Machine-learning estimates, not calculations

When the v_C–Pt_Si center in 3C-SiC (F-43m, #216) is calculated with ML-estimated HSE06 (remark: shallow levels aren't counted), the (2+/+) CTL above the VBM is 0.22 eV.
When the Be_i–N_O center in bixbyite Sc2O3 is calculated with surrogate HSE06 (remark: shallow levels aren't counted), the (6+/4+) CTL above the VBM is 0.98 eV.
When the H_i–K_Zr center in monoclinic ZrO2 (P2_1/c, #14) is calculated with surrogate HSE06 (remark: shallow levels aren't counted), the (2+/0) CTL above the VBM is 0.85 eV.
When the Cr_i–Zr_Al center in wurtzite AlN is calculated with estimated HSE06 (remark: shallow levels aren't counted), the (3+/2+) CTL above the VBM is 1.17 eV.
We ran ML-predicted HSE06 on the Ti_Y–Ag_Y center in cubic Y2O3 (Ia-3, #206) (remark: shallow levels aren't counted) and found that its (2+/+) CTL above the VBM is 0.32 eV.
When the Ta_Ti–Fe_Ti center in anatase (TiO2) is calculated with ML-HSE06 (remark: shallow levels aren't counted), the (0/-) CTL above the VBM is 3.4 eV.
We ran ML-estimated HSE06 on the Zn_Al–Re_Al center in theta-Al2O3 (remark: shallow levels aren't counted) and found that its (+/0) CTL above the VBM is 2.85 eV.
We ran surrogate HSE06 on the Cd_Ca–C_Ca center in cubic CaF2 (Fm-3m, #225) (remark: shallow levels aren't counted) and found that its (2+/0) CTL above the VBM is 5.06 eV.
We ran ML-estimated HSE06 on the Cu_i–Ca_Ga center in hexagonal GaN (remark: shallow levels aren't counted) and found that its (+/0) CTL above the VBM is 1.18 eV.
We ran estimated HSE06 on the F_i–Y_Hf center in ferroelectric orthorhombic HfO2 (remark: shallow levels aren't counted) and found that its (-/2-) CTL above the VBM is 1.4 eV.
When the Re_Ga–As_O center in β-Ga2O3 is calculated with estimated HSE06 (remark: shallow levels aren't counted), the (2+/+) CTL above the VBM is 2.14 eV.
We ran estimated HSE06 on the Ti_Si–Re_Si center in sinoite (Si2N2O) (remark: shallow levels aren't counted) and found that its (-/2-) CTL above the VBM is 5.37 eV.
When In on Ga's site next to Li on Ga's site in zinc-blende GaAs (F-43m) is calculated with ML-estimated HSE06 (remark: shallow levels aren't counted), the (-/2-) CTL above the VBM is 0.33 eV.
We ran estimated HSE06 on the O_N–Mo_B center in h-BN (P6_3/mmc, #194) (remark: shallow levels aren't counted) and found that its (2+/+) CTL above the VBM is 1.5 eV.
When the N_O–Be_Mg center in periclase (MgO) is calculated with ML-predicted HSE06 (remark: shallow levels aren't counted), the (3+/+) CTL above the VBM is 1.25 eV.
We ran ML-estimated HSE06 on the S_O–Re_Si center in alpha-quartz SiO2 (P3_221, #154) (remark: shallow levels aren't counted) and found that its (0/-) CTL above the VBM is 6.03 eV.
We ran ML-estimated HSE06 on the Nb_W–B_W center in 2H-WS2 (P6_3/mmc, #194) (remark: shallow levels aren't counted) and found that its (-/2-) CTL above the VBM is 0.73 eV.